Estimated by a model fitted to DFT

estimated r2SCAN+rVV10 predicts that orthorhombic YGe(111) on a cubic LaSn3(110) substrate has a work of separation per unit area of 1.5 J/m².
estimated r2SCAN+rVV10 predicts that B2 NdCd(110) on an orthorhombic Ca3SiO(100) substrate (remark: this method failed a lab check: work of separation) has a work of separation per unit area of 1.3 J/m².
estimated r2SCAN+rVV10 predicts that MoSi2-type OsAl2(101) on a trigonal SnS2(0001) substrate has a work of separation per unit area of 1.8 J/m².
estimated r2SCAN+rVV10 predicts that P63/mmc AuSn(0001) on I4/mcm CuAl2(110) has a work of separation per unit area of 2.5 J/m².
estimated r2SCAN+rVV10 gives tetragonal MnIr(110) on a monoclinic SrNb2O6(010) substrate (remark: this method failed a lab check: work of separation) a work of separation per unit area of 1.5 J/m².
estimated r2SCAN+rVV10 predicts that cubic ScS(100) on an orthorhombic VB(010) substrate has a work of separation per unit area of 2.4 J/m².
estimated r2SCAN+rVV10 predicts that tetragonal PdHg(111) on a rhombohedral KDyS2(0001) substrate (remark: this method failed a lab check: work of separation) has a work of separation per unit area of 0.4 J/m².
estimated r2SCAN+rVV10 predicts that R-3m RbDyO2(0001) on P-3m1 La2O3(0001) has a work of separation per unit area of 0.2 J/m².
estimated r2SCAN+rVV10 gives hexagonal Zr3Al3C5(0001) on a tetragonal TaP(101) substrate a work of separation per unit area of 2.8 J/m².
estimated r2SCAN+rVV10 gives cubic CoAl(110) on a monoclinic MoTe2(001) substrate a work of separation per unit area of 1.1 J/m².
estimated r2SCAN+rVV10 gives P21/m Ir4Si5(100) on P63/mmc PtSn(10-10) a work of separation per unit area of 1.9 J/m².
estimated r2SCAN+rVV10 gives hexagonal Ti(10-10) on a body-centered cubic Na(100) substrate a work of separation per unit area of 1.1 J/m².